Estimates for ideal, clean interfaces

## CoSn2 (101) (I4/mcm) on a Pt (100) (Fm-3m) substrate
ML-predicted r²SCAN+rVV10 results
ideal work of separation (W_sep): 3.4 J m⁻²

## Pm-3m MgAg(100) on Cmcm HfSi2(001)
ML-predicted r²SCAN+rVV10 results
ideal work of separation (W_sep): 1.9 J m⁻²